Estimates for ideal, clean interfaces

We ran ML-predicted r²SCAN+rVV10 on GeO₂ (101) (P4₂/mnm) covered by Al₄C₃ (0001) (R-3m) and found that its W_sep is 1.1 J m-2.